Neural-network predictions for materials that may not exist.

Crystal	Symmetry	Functional	Result
Ti8MoN7	Fm-3m	ML-DFT (r2SCAN)	mean linear thermal expansion at 300 K 6.7 ppm/K
Zn$_{2}$ScCr$_{3}$S$_{8}$	No. 166	ML-r2SCAN+rVV10, quasi-harmonic to first order	mean linear thermal expansion at 300 K by r2SCAN 7.0 10⁻⁶/K
ordered In$_{0.75}$Al$_{0.25}$Sb	No. 215	ML-r2SCAN+rVV10	mean linear thermal expansion at 300 K 5.2 ppm/K
AlZr$_{2}$S$_{4}$	No. 227	ML-DFT (r2SCAN)	mean linear thermal expansion at 300 K 8.4 ppm/K
La$_{3}$Sn$_{4}$Bi	No. 140	ML-r2SCAN+rVV10, quasi-harmonic to first order	mean linear thermal expansion at 300 K by r2SCAN 14.0 10⁻⁶/K
Na$_{3}$ErHf$_{6}$B$_{17}$Rh$_{5}$	No. 166	ML-r2SCAN, quasi-harmonic to first order	mean linear thermal expansion at 300 K by r2SCAN 8.0 10⁻⁶/K
GdNi3Al9	R32	ML-r2SCAN, quasi-harmonic to first order	mean linear thermal expansion at 300 K by r2SCAN 9.7 10⁻⁶/K
Pd$_{10}$Mg$_{11}$Al$_{5}$	No. 123	ML-r2SCAN, quasi-harmonic to first order	mean linear thermal expansion at 300 K by r2SCAN 15.4 10⁻⁶/K
HfMn$_{3}$B$_{2}$	No. 191	ML-r2SCAN, quasi-harmonic to first order	mean linear thermal expansion at 300 K by r2SCAN 8.0 10⁻⁶/K
Sc3Ti8Fe15As11	R-3m	ML-r2SCAN, quasi-harmonic to first order	mean linear thermal expansion at 300 K by r2SCAN 10.0 10⁻⁶/K
KBaNaSrBi2	P4mm	ML-r2SCAN, quasi-harmonic to first order	mean linear thermal expansion at 300 K by r2SCAN 23.6 10⁻⁶/K
MnCrTe2	C2/m	ML-r2SCAN, quasi-harmonic to first order	mean linear thermal expansion at 300 K by r2SCAN 19.2 10⁻⁶/K
NaCu$_{3}$Re$_{4}$O$_{12}$	No. 204	ML-DFT (r2SCAN)	mean linear thermal expansion at 300 K 5.8 ppm/K
RhAl$_{8}$	No. 174	ML-r2SCAN, quasi-harmonic to first order	mean linear thermal expansion at 300 K by r2SCAN 14.3 10⁻⁶/K
Bi$_{2}$TeS$_{2}$	No. 156	ML-r2SCAN, quasi-harmonic to first order	mean linear thermal expansion at 300 K by r2SCAN 15.3 10⁻⁶/K
Ce3P4	R-3m	ML-r2SCAN, quasi-harmonic to first order	mean linear thermal expansion at 300 K by r2SCAN 10.6 10⁻⁶/K
ScOF	No. 11	ML-r2SCAN, quasi-harmonic to first order	mean linear thermal expansion at 300 K by r2SCAN 8.0 10⁻⁶/K
SrCo$_{2}$Si$_{2}$	No. 139	ML-DFT (r2SCAN)	mean linear thermal expansion at 300 K 10.3 ppm/K
ZrNbW$_{14}$	No. 65	ML-DFT (r2SCAN)	mean linear thermal expansion at 300 K 4.7 ppm/K
TaNi2	Immm	ML-r2SCAN, quasi-harmonic to first order	mean linear thermal expansion at 300 K by r2SCAN 8.4 10⁻⁶/K
FeV$_{2}$N$_{3}$	No. 6	ML-r2SCAN, quasi-harmonic to first order	mean linear thermal expansion at 300 K by r2SCAN 6.9 10⁻⁶/K
EuPaP$_{13}$Pd$_{4}$	No. 5	ML-r2SCAN, quasi-harmonic to first order	mean linear thermal expansion at 300 K by r2SCAN 7.6 10⁻⁶/K
Mn$_{2}$ScC	No. 187	ML-r2SCAN, quasi-harmonic to first order	mean linear thermal expansion at 300 K by r2SCAN 9.4 10⁻⁶/K
LaAlV$_{2}$O$_{8}$	No. 164	ML-r2SCAN, quasi-harmonic to first order	mean linear thermal expansion at 300 K by r2SCAN 4.8 10⁻⁶/K
CaCo$_{2}$Si$_{2}$	No. 139	ML-r2SCAN, quasi-harmonic to first order	mean linear thermal expansion at 300 K by r2SCAN 9.7 10⁻⁶/K
Zn$_{2}$Sn$_{2}$As$_{3}$P	No. 1	ML-r2SCAN+rVV10	mean linear thermal expansion at 300 K 6.4 ppm/K
Si$_{2}$Ge$_{3}$CO$_{12}$	No. 2	ML-DFT (r2SCAN)	mean linear thermal expansion at 300 K 4.7 ppm/K
MgWN$_{2}$	No. 194	ML-DFT (r2SCAN)	mean linear thermal expansion at 300 K 5.3 ppm/K
Rh2Pd3Bi4	P63/mmc	ML-DFT (r2SCAN)	mean linear thermal expansion at 300 K 14.5 ppm/K
Y$_{2}$MgCdIn$_{2}$Te$_{8}$	No. 1	ML-r2SCAN, quasi-harmonic to first order	mean linear thermal expansion at 300 K by r2SCAN 8.3 10⁻⁶/K
Sn4Ir2Si	R-3m	ML-r2SCAN, quasi-harmonic to first order	mean linear thermal expansion at 300 K by r2SCAN 10.8 10⁻⁶/K
ZnY$_{2}$GeN$_{4}$	No. 121	ML-r2SCAN, quasi-harmonic to first order	mean linear thermal expansion at 300 K by r2SCAN 6.9 10⁻⁶/K